Estimates, from a fitted model

# ML-estimated shear modulus [GPa]; ML-estimated compression modulus [GPa]; ML-estimated room-temperature thermal conductivity [W/(m K)]; ML-estimated indentation hardness [gigapascals]
AlNi₂B₂ | 98, 190, 33.5, 13.6
Fe3H4O6 | 56, 100, 7.4, 5.2
YP₂C₂ (#127) | 36.7, 63, 18.3, 5.3
Na₃ScP₂O₈ | 43.3, 73, 2.42, 5.5
Fe₃O | 45.0, 150, 9.9, 5.9
BaMn0.1Fe1.9As2 | 38.4, 68, 2.28, 3.48
CeS₂O₆ | 18.4, 30, 2.42, 3.76
MoC (molybdenum monocarbide) | 238, 350, 130, 23.0
Sb₀.₈As₀.₂N | 38.2, 59, 4.18, 3.54
KB₂ | 39.7, 56, 29.3, 7.9
VCu | 60, 150, 34.8, 3.23
Fe₂.₁Ru₀.₉C | 90, 210, 13.7, 9.8
InPb₂Br₇ | 7.5, 19, 0.351, 0.491
TbV₂Fe₁₀ (#139) | 70, 140, 10.3, 7.3
Hg0.05Co0.95 | 74, 180, 69, 2.17
OVY | 71, 140, 5.9, 7.3
SrLa₂Al₂O₇ | 98, 160, 3.87, 11.3
CaSr(SiO₃)₂ (#15) | 55, 90, 3.05, 6.1
Be₃Zn₃Ge₃As₈ | 48.2, 73, 6.7, 6.6
Ni₃O | 65, 180, 24.2, 4.44
Mn₀.₇₅Fe₀.₂₅AlCu₂ | 53, 120, 30.8, 4.02
Li₂Ni₃Se₄O₁₂ | 34.6, 62, 2.74, 3.87
Y₃PS₂O (#12) | 43.3, 80, 2.48, 5.6
BaCa₄Lu₂Al₆O₁₇ | 63, 120, 2.13, 8.6
Mn₂Te₃ | 19.2, 30, 1.33, 1.59
Cd₂Si | 33.3, 63, 7.4, 3.05
Fe₂.₉₂₅Ca₀.₀₆₄₈Sr₀.₀₁₆₂Mg₀.₀₆₉Al₁.₉Si₃O₁₂ | 94, 180, 4.32, 13.9
Sr4NdPd | 9.0, 21, 0.74, 0.92
Fe0.2Sc1.8O3 (Ia-3) | 82, 190, 7.7, 10.5
SrAl₂In₂O₇ | 50, 130, 3.52, 7.5
LuBr₃ (lutetium bromide) | 9.2, 18, 1.48, 0.72
Ru0.15Hf0.85C0.967 | 172, 250, 14.5, 24.7